Surrogate-model predictions

crystal; symmetry; case; theory; remark; result
β-Ga2O3; -; Mo substituting for Ga and Ga occupying one O site side by side; ML-predicted HSE06; shallow levels aren't counted; transition level below conduction band (+7/+5) 3.21 eV
cuprite Cu2O; -; Si_Cu-V_O pair; surrogate HSE06; -; association energy for Si_Cu(0) + v_O(0) → Si_Cu–v_O(0) 0.12 eV
bixbyite Y2O3; -; tantalum in place of one yttrium atom beside an O_Y substitution; ML-estimated HSE06; shallow levels aren't counted; transition level for 0/-1 relative to the VBM 3.53 eV
hexagonal La2O3; P-3m1; In on La's site next to In on La's site; ML-HSE06; shallow levels aren't counted; ε(-2/-4) referenced to the valence band edge 4.89 eV
baddeleyite-type HfO2; -; Te on O's site next to interstitial C; ML-predicted HSE06; shallow levels aren't counted; position of the +8/+6 level above the VBM 0.66 eV
ZnSe; -; -1 state of interstitially diffusing P, zinc-blende; estimated r2SCAN; -; diffusion barrier 0.81 eV
crystalline InGaZnO4, with Ga and Zn ordered in rows; -; interstitial F and one Ca atom in place of a host Ga atom on neighbouring sites; ML-HSE06; shallow levels aren't counted; -1/-2 ionization level above the VBM 1.38 eV
α-Al2O3; R-3c; Li_i defect with Li substituting for Al as its nearest neighbour; surrogate HSE06; shallow levels aren't counted; ε(0/-1) above the valence band maximum 1.04 eV
2H-MoS2; P63/mmc; Nb_Mo-Li_i complex; ML-predicted HSE06; -; binding energy with pair and constituents neutral 1.81 eV
ZrSiO4; I41/amd; Pd interstitial carrying total charge +1, zircon-type; ML-predicted r2SCAN; -; energy barrier for diffusion (excluding formation) 0.47 eV
HfZrO4; Pc; C at a Zr site paired with N in place of one O atom, an ordered alloy; estimated HSE06; shallow levels aren't counted; ε(+3/+1) measured down from the conduction band edge 3.29 eV
germanium; -; Si at a Ge site paired with a Co atom at an interstitial site; estimated HSE06; -; binding energy for all-neutral constituents 0.04 eV
wurtzite BeO; -; nearest-neighbor pair of substitutional Lu on the Be sublattice and a F_O substitution; ML-estimated HSE06; shallow levels aren't counted; ε(-3/-4) referenced to the valence band edge 9.51 eV
ZrO2; -; diffusing Ga interstitials in charge state -1, tetragonal; ML-estimated r2SCAN; -; activation energy for migration 1.25 eV
SnO; -; interstitial Mg atom carrying total charge +2, tetragonal; surrogate HSE06; -; hopping barrier for long-range diffusion 0.61 eV
zinc-blende GaAs; F-43m; S on As's site next to interstitial Na; surrogate HSE06; -; defect-pair binding energy for S_As(+1) + Na_i(+1) + 2 e⁻ → S_As–Na_i(0) 0.04 eV
4H-SiC; P63mc; Mg_Si-Sc_C pair; surrogate HSE06; shallow levels aren't counted; +3/+2 ionization level above the VBM 0.04 eV
α-quartz SiO2; -; Li_Si substitutional defect and the P-on-Si substitution side by side; ML-HSE06; -; pair binding energy for a Fermi level at the valence band's top 0.08 eV
LiTaO3; R3c; interstitial nitrogen diffusion, rhombohedral, charge +1; ML-HSE06; -; migration barrier 1.45 eV
HfSiO4; I41/amd; nearest-neighbour pair of Cl at an interstitial site and the Hf monovacancy; ML-estimated HSE06; shallow levels aren't counted; transition level below conduction band (+2/+1) 6.68 eV
Sc2O3; Ia-3; B(Sc) diffusing via V(Sc) [-3], bixbyite; ML-r2SCAN; -; migration barrier 2.11 eV
Si2N2O; Cmc21; complex of S on the O site and Y substituting for Si; ML-predicted HSE06; -; binding energy of the +3 complex 3.27 eV
zinc-blende SiGe; -; Li at an interstitial site and B occupying one Si site on neighbouring sites, an ordered alloy; surrogate HSE06; -; association energy for B_Si(-1) + Li_i(+1) → B_Si–Li_i(0) 0.36 eV
rutile SnO2; -; In on Sn's site next to Si on Sn's site; ML-estimated HSE06; -; energy lowering upon pairing, In_Sn(0) + Si_Sn(+1) → In_Sn–Si_Sn(+1) 0.64 eV